Output of a DFT surrogate for real and hypothetical materials (not first-principles results):

We ran ML-r2SCAN+rVV10 on amorphous Ge0.24Te0.32Se0.44 (remark: a learned potential made the glass) and found that its elastic modulus is 16 GPa.
When the Nb_{Hf} defect in HfSnS3 (Pnma, orthorhombic) is calculated with ML-DD-RSH-CAM (remark: further charges may be stable), the (0/−) thermodynamic transition level above the valence band edge is 1.2 eV.
When CuAgGe12Te5S5 (P1, triclinic) is calculated with ML-r2SCAN+rVV10, the elastic shear modulus is 21 GPa.
We ran ML-r2SCAN+rVV10 on amorphous Y63Bi37 oxynitride with 31% N (remark: a learned potential made the glass) and found that its dens. is 6.4 g/cc.
When C6H4KN3O3Mo (P212121, orthorhombic) is calculated with ML-r2SCAN+rVV10, the predicted band-gap energy is 3.1 eV.
When In0.1875Al0.6875Ga0.125N/InAlN (In fraction 0.1875) on Al0.5625Ga0.4375N(0001) is calculated with ML-HSE06 + SOC (remark: this method failed a lab check), the Ev(first layer) - Ev(second layer) is 0.0 eV.
We ran ML-r2SCAN+rVV10 with HSE06 band edges on monolayer BiOCl on a Cu(100) electrode (remark: this method failed a lab check) and found that its n-type Schottky barrier height is -0.4 eV.
We ran ML-r2SCAN meta-GGA on LaRhAs3 (I4mm, tetragonal) and found that its intrinsic resistivity at 300 K is 40 uOhm cm.
When Nb3SeI4Cl3 (C2/c, monoclinic) is calculated with ML-r2SCAN+rVV10, the conduction-band effective mass is 3 m₀.
When the (100) Fe2NiGe2 surface (Pmma, orthorhombic) is calculated with ML-DFT (PBEsol), the E_surf is 2.0 J/m².
We ran ML-r2SCAN meta-GGA on Sc6MgTe2 (P-62m, hexagonal) and found that its bulk elastic modulus is 65 GPa.
We ran ML-r2SCAN meta-GGA on InP(001) with a Nb2AlC overlayer and found that its interface energy E_int is 0.1 J/m².